Read every value below as a machine-learned estimate of what the stated method would give, not as a calculation or measurement. Some random noise has been added.

Next is a single Be4V defect in germanium with the Pt_i defect attached, where ML-hybrid DFT (HSE06) puts the interstitial trapping energy (energy before capture minus energy after, neutral charge states throughout) at about 3.4 eV.
In this work, the minimum segregation energy (interface minus semiconductor interior, at the most favourable site) for one Pd atom in an interstitial position at the buried interface of HfIr$_{3}$ (relaxed from COD 1522740)-covered Si(100) (remark: an idealized interface) at the ML-DFT (r2SCAN) level is -2.4 eV.
With ML-hybrid DFT (HSE06), the binding energy (positive if they attract) (between neutral defects) for the (B_i–F_i) defect complex in hafnon (HfSiO4) is 6.54 eV.
The value we adopt for the ML-r2SCAN+rVV10 work of separation (relaxed, with the impurity staying on whichever surface gives the lower energy) of a layer of Ag(111) on a substrate of Ni$_{2}$B(112) (CuAl2 structure) with N at 8.5 atoms per nm² sandwiched between them (remark: this method has passed no lab check, and failed one on pairs that react) is 1.2 J/m^2.
This section concerns a vacancy whose nearest neighbours include one N and three S in diamond-cubic germanium (Fd-3m), whose cluster binding energy (isolated neutral vacancy and dopants minus the neutral cluster) in ML-hybrid DFT (HSE06) is 8.63 eV.
Question: For an O–Nb defect pair (O_{As}–Nbᵢ) in zinc-blende BAs, what is the binding energy E_b (neutral pair from neutral constituents, energy cost of separating the pair) in ML-hybrid DFT (HSE06)? Answer: 3.3 eV.
Within the ML-hybrid DFT (HSE06) approximation, the total vacancy-dopant binding energy for the AlSnV cluster in Si (remark: all defects neutral) takes the value 2.5 eV.
For the segregation energy (negative when the best interface site is more stable than a site inside the semiconductor) for Mg substituting for Si placed at the Pt$_{2}$Si-on-SiGe(100) interface (remark: an idealized interface), the ML-DFT (r2SCAN) value is -1.45 eV.
Going by ML-hybrid DFT (HSE06), the complex binding energy (neutral defects, energy cost of separating the pair) for Al-site Re adjacent to the Ta interstitial in AlAs should be 1.86 eV.
Result for B on Cd's site next to Li on Cd's site in zinc-blende CdTe (F-43m), ML-hybrid DFT (HSE06) level, binding energy (positive if bound) for neutral defects: 1.8 eV.
Based on ML-hybrid DFT (HSE06), the pairing energy (> 0 is attractive) for neutral pair from neutral constituents for B in an interstitial position adjacent to Co in an interstitial position (B(i)–Co(i)) in Ge is estimated at about 1.9 eV.
Note on an interstitial chlorine atom neighboring an interstitial nickel atom in rock salt magnesium monoxide: binding energy E_b (> 0 is attractive) for neutral defects with ML-hybrid DFT (HSE06) is 5.6 eV.
